Values estimated by a neural network for possibly hypothetical materials.

| compound | symmetry | system | functional | remark | result |
|---|---|---|---|---|---|
| melt-quenched amorphous 58.7In₂O₃-41.3GeO₂ (mol%) | - | - | ML-r2SCAN | a learned potential made the glass | static relative permittivity 14.3 |
| WSSe monolayer (S side down) supported on Ta(110) | - | - | ML-r²SCAN+rVV10 | - | work of separation without relaxation 1.81 J m-2 |
| BiAl0.5Sc0.5O3/Sr0.5Ca0.5Zr0.5Hf0.5O3 on KTaO3(001) | - | - | an ML model of a dielectric-dependent hybrid + spin-orbit coupling | this method failed a lab check | conduction band offset Ec(Sr₀.₅Ca₀.₅Zr₀.₅Hf₀.₅O₃) − Ec(BiAl₀.₅Sc₀.₅O₃) 1.81 eV |
| Al₅C₃N | P6₃mc | point defect B_C | ML-r²SCAN with HSE06 band edges | further charges may be stable | (0/−) acceptor level above the valence band 0.16 eV |
| Y4Rh3Au | Pmm2 | (112) surface | ML-r2SCAN | - | γ_surf 1.22 J m-2 |
| arsenic(III) telluride | C2 | migration of the As interstitial, ion charge: 3, path: the easiest | ML-r²SCAN+rVV10 on a learned potential's paths | - | E_mig 0.53 eV |
| Zr₃Ir₂PtGa₃ intermetallic | P6̄ | - | ML-r2SCAN | - | plasma frequency ωp 3.02 eV |
| AgIn₅Se₈ (silver indium selenide) | P4̄2m | point defect Y_Ag | ML-r²SCAN+rVV10 with HSE06 band edges | further charges may be stable | (+/0) donor level above the valence band 1.15 eV |
| Pb2TmReO6 | Fm-3m | - | ML-r2SCAN | 4f levels left out | predicted band-gap energy 0.00 eV |
| PtSe₂ monolayer supported on Cd(101̄0) | - | - | ML-r²SCAN+rVV10 | - | work of separation without relaxation 0.50 J m-2 |
| Li₂CdSnTe₄ (lithium cadmium tin telluride) | I4̄2m | point defect Ag_Cd, at the allowed chemical potentials that minimize its formation energy | ML-r²SCAN+rVV10 with HSE06 band edges | further charges may be stable | defect formation energy at mid-gap 0.34 eV |
| Ti₃VC₄ (titanium vanadium carbide) | Cmmm | (010) facet | ML-r2SCAN | - | γ_surf 1.59 J m-2 |
| Y₄N₂Se₂S(312̄) surface | C2/m | - | ML-r²SCAN+rVV10 | - | valence band maximum below the vacuum level 4.55 eV |
| ZrSe₂ monolayer supported on Ti₂CCl₂ | - | - | ML-r²SCAN+rVV10 | - | work of separation without relaxation 0.24 J m-2 |
| melt-quenched amorphous 80HfO₂-11TiO₂-9SiO₂ (mol%) | - | - | ML-r²SCAN+rVV10 | a learned potential made the glass | density 8.27 g cm⁻³ |
| melt-quenched amorphous As₄₆Ge₁₁Te₃₉Se₄ | - | - | ML-r²SCAN+D3 | a learned potential made the glass | predicted band gap excluding tail states 1.12 eV |
| RePt₇ intermetallic | Fm3̄m | - | ML-r2SCAN | - | predicted band-gap energy 0.00 eV |
| BaPtAl intermetallic | P6̄2m | - | ML-r2SCAN | - | rigidity modulus 19.5 GPa |
| bilayer NbTe4I | - | - | ML-r²SCAN+rVV10 | this method failed a lab check | work of separation 0.284 J m-2 |
| BaAg₂Bi₂ intermetallic | Cmcm | (041) facet | ML-r2SCAN | - | E_vac − EF 3.77 eV |
| GaAs/ZnS₀.₃₇₅Se₀.₆₂₅ interface on InP(001) | - | - | ML-HSE06 + spin-orbit coupling | this method failed a lab check | valence band offset Ev(GaAs) − Ev(ZnS₀.₃₇₅Se₀.₆₂₅) 0.93 eV |
| ZnSnP₁₄ (zinc tin phosphide) | Pnma | point defect Ge_P | ML-r²SCAN with HSE06 band edges | further charges may be stable | (0/−) acceptor level above the valence band 0.54 eV |
| La2Zr3Sc2V2Si5 | P-62m | - | ML-r2SCAN | - | predicted band-gap energy 0.00 eV |
| NaUO₂(BO₃) | P2₁/c | - | ML-r2SCAN | - | rigidity modulus 29.2 GPa |
| thallium gallium selenide(001) surface | P4̄m2 | - | ML-r²SCAN+rVV10 | - | γ_surf 0.28 J m-2 |
| SrHgCd2F8 | Pna21 | - | ML-HSE06 | - | total (electronic + ionic) dielectric constant 10.1 |
| YGa₂/AlGaN₂(101̄0) | - | - | ML-r2SCAN | - | interface energy E_int 1.01 J m-2 |
| Be₃Cd on amorphous ZrO₂ | - | - | ML-r2SCAN | a learned potential made the glass; this method failed a lab check | eWF 3.63 eV |
| melt-quenched amorphous Ge₂₄S₄₉Te₂₇ | - | - | ML-r²SCAN+rVV10 | a learned potential made the glass | ΔEf -0.15 eV/atom |
| PbLa10S16 | P-4 | La and S on each other's sites, charge: 0 | ML-r²SCAN+rVV10 | - | E_f (close antisite pair) 7.07 eV |
| bismuth oxide fluoride | P4/nmm | - | ML-r²SCAN+rVV10 | - | hole effective mass mp* 2.24 m0 |
| rhombohedral dysprosium oxide fluoride | - | point defect Sc_Dy | ML-HSE06 | further charges may be stable; 4f levels left out | (+/0) donor level above the valence band 0.73 eV |